All results below come from a machine-learned surrogate that estimates what the named method would give; none is a calculation or measurement. Some random noise has been added.

Modelling Re on the In sublattice and a single Se atom replacing P in adjacent positions in the zinc-blende InP lattice with ML-estimated HSE06, one finds that the neutral-state binding energy is about 0.02 eV.
The ML-estimated HSE06 vacancy-dopant cluster binding energy (amount by which the neutral cluster lies below all its isolated neutral parts) for a complex of one vacancy and one Ga and one N on adjoining lattice sites in Si (Fd-3m) is 3.74 eV.
Modelling Cu on Ge(110) with P on a host lattice site at the interface (remark: an idealized interface) with ML-estimated r2SCAN, one finds that the segregation energy (minimum dopant energy over interface sites minus its energy within the semiconductor) is -0.8 eV.
If ML-estimated r2SCAN is used for a substitutional Ge atom at the Sc3Si5/Si(001) interface (remark: an idealized interface), the resulting segregation energy (minimum dopant energy over interface sites minus its energy within the semiconductor) is -0.2 eV.
According to ML-estimated r2SCAN, the relaxed separation work for Ag(111) on rock salt-type TiN(110) with H at a dose of 4.0e14 cm^-2 trapped beneath the film (remark: not checked against measurements) equals 1.2 J/m².
The entry for an extra F atom between lattice sites at the interface of Cr on SiGe(110) (remark: an idealized interface) records the ML-estimated r2SCAN solute segregation energy (energy with the dopant at its preferred interface site less that with it in the semiconductor) as -1.0 eV.
